Properties predicted by machine learning for real and hypothetical materials

tetragonal La5SnS4 (I4/m) | ML-r2SCAN+rVV10 | interband part of Im ε(ω) at a photon energy of 1.5 eV: 5.0
Ba2Sr(SbO4)2 (R-3m) | ML-r2SCAN meta-GGA | electron effective mass in the ab plane: 0.4 m_0
orthorhombic Ni2RuPdC (Amm2) | ML-r2SCAN meta-GGA | colour parameter L*: 83
NiSO4 (P2/c), at 300 K | ML-r2SCAN+U | lattice thermal conductivity at a crystallite size of 100 nm: 4 W m-1 K-1
tetragonal Ni15Sn4S (P4/mmm) | ML-r2SCAN meta-GGA | cohesive energy: 4.4 eV per atom
CuZn(110) on ZnGa2O4(001) (spinel structure) | ML-r2SCAN+rVV10 | separation between the metal and substrate slabs: 1.8 Å
orthorhombic K2CuCl4 (Pca21) | ML-r2SCAN+rVV10 | density of states effective mass for electrons: 10 m_0
triclinic C15H13Br2CoSb5Au (P-1) | ML-r2SCAN+rVV10 | estimated direct band gap: 1.5 eV
orthorhombic TiV4SnO14 (Pnnm) | ML-r2SCAN+rVV10 | average volume per atom: 15 Å^3/atom
tetragonal IrPt4Cu3 (I4/mmm) | ML-r2SCAN meta-GGA | density of states at the Fermi level: 0.60 per eV per atom
orthorhombic CsAcCuTe2S (Immm) | ML-r2SCAN meta-GGA | density of states at the Fermi level: 0.39 per eV per atom
CrTeS4 (C2/m) | ML-r2SCAN+rVV10 | DOS(EF) (with SOC): 0.051 per eV per atom
triclinic Sr2MnRh2F14 (P1) | ML-r2SCAN+U | Curie-Weiss temperature θCW: 7 K
orthorhombic Sc2TiO5 (Pnma) | ML-r2SCAN meta-GGA | cV(298 K): 0.69 J/g·K
rhombohedral Zr2Ta3Si (R-3m) | ML-r2SCAN meta-GGA | B: 159 GPa
CsHoCoSe3 (Cmcm) | ML-r2SCAN+rVV10 | average volume per atom: 29 Å^3/atom